# Machine-learning estimates for known or invented materials

We ran ML-RPBE on the (103) surface of FrK14Sn7As16 (P4/mmm) and found that its E<sub>ad</sub> of H using RPBE is -0.32 eV.